compound & symmetry & case & functional & result \\
\hline
Sr2Hf2ThNb4O18 & P21/c & at 300 K & ML-DFT-r2SCAN & isotopically pure lattice thermal conductivity 1.94 W/(m K) \\
Fr7KZr4Ti6Si6O35Te & P1 & - & ML-DFT-HSE06 & predicted band gap 3.39 eV \\
Bi2O(TiO3)2(100) slab & P4_2/m & - & ML-r2SCAN+rVV10 & surface energy 0.82 J/m² \\
vanadium tin phosphide (V5Sn3P) & P6_3/mcm & - & ML-DFT-r2SCAN & formation energy -0.27 eV per atom \\